Output of a DFT surrogate for possibly hypothetical materials (not simulated directly).

Li6Tl2TiO6 (space group R-3) by ML-r2SCAN => effective mass of electrons 1.05 m_0